Machine-learning estimates, not calculations

| compound | method | remark | work of separation per unit area [J/m²] |
|---|---|---|---|
| I4/mcm TiSb2(101) on I4/mmm Mn2Au(001) | surrogate r2SCAN+rVV10 | - | 2.4 |
| I4_1/amd ThSiO4(110)/Fm-3m LiCl(100) interface | surrogate r2SCAN+rVV10 | - | 0.6 |
| I4/mcm Ir3Si(101)/Fm-3m ScB12(111) interface | surrogate r2SCAN+rVV10 | - | 5.4 |
| Pm-3m TmTl(110)/R-3m MgAl2Se4(0001) interface | surrogate r2SCAN+rVV10 | this method failed a lab check: work of separation | 0.7 |
| P6_3/mmc Hf2S(10-12)/P4/mbm Hf3Si2(100) interface | surrogate r2SCAN+rVV10 | - | 3.4 |
| I4/mmm TiAl3(101) on I4/mmm In(101) | surrogate r2SCAN+rVV10 | - | 2.1 |
| I4/mcm Hf2Si(001)/Fm-3m Au(100) interface | surrogate r2SCAN+rVV10 | - | 4.5 |
| P4/nmm ZrSiSe(001)/Fd-3m HfMo2(100) interface | surrogate r2SCAN+rVV10 | - | 2.5 |
| P4/mmm Ba2Nb5O9(001)/P2_12_12_1 As2O5(100) interface | surrogate r2SCAN+rVV10 | this method failed a lab check: work of separation | 3.2 |
| Pnnm PtGe2(010)/Cmm2 V2MoO8(010) interface | surrogate r2SCAN+rVV10 | this method failed a lab check: work of separation | 1.2 |
| Pmmn Cu3Ge(100) on Fm-3m ZrB12(111) | surrogate r2SCAN+rVV10 | - | 3.3 |
| Pm-3n Mo3Ga(111)/Pnma ZrGe(001) interface | surrogate r2SCAN+rVV10 | - | 3.5 |
| C2/m BiSe2(100)/P4/nmm ThOSe(001) interface | surrogate r2SCAN+rVV10 | - | 0.5 |
| R32 Ni3S2(10-11) on Pm-3m Pd3Sn(110) | surrogate r2SCAN+rVV10 | - | 2.1 |
| F-43m AlSb(111)A/P-3m1 Ge2Sb2Te5(0001) interface | surrogate r2SCAN+rVV10 | - | 0.5 |
| P4/mmm MnPt(110)/I4/mmm TiGa3(101) interface | surrogate r2SCAN+rVV10 | - | 3.4 |